Properties predicted by machine learning for known or invented materials:

ML-r²SCANh predicts that the point defect V_O× in trigonal Al2Ge3O9 [P321] (O-rich chemical potentials) has a formation energy of 3.83 eV. ML-r²SCAN gives cubic BMnRh3(210) [Pm-3m] an E_vac − EF of 4.55 eV.